crystal  symmetry  functional  remark  highest phonon wavenumber at q = 0 (without LO–TO splitting) [cm-1]
Fe5O8  C2/m  ML-r²SCAN+U  without LO-TO splitting  716
LiBrCl  Fmm2  ML-HSEsol  without LO-TO splitting  323
Gd5W2O12  C2  ML-r²SCAN+U  without LO-TO splitting  774
C18H18O4  P-1  ML-r²SCAN+rVV10  without LO-TO splitting  3236
SnP4O11  Cmce  ML-r²SCAN  without LO-TO splitting  1392
Ca4Ni2OF11  Pmn21  ML-r²SCAN+U  without LO-TO splitting  628
Nb5Sb4  I4/m  ML-r²SCAN  without LO-TO splitting  250
Ca3ZnFe12SiGe12  Pm  ML-r²SCAN  without LO-TO splitting  355
ordered Cd0.25Zn0.75Se  I-42m  ML-r²SCANh  without LO-TO splitting  221
LiCuZrSe3  P2_1/m  ML-r²SCAN  without LO-TO splitting  296
Bi4Te5  R3m  ML-r²SCAN+rVV10  without LO-TO splitting  144
FrRbVSe3  C2/m  ML-r²SCAN+rVV10  without LO-TO splitting  399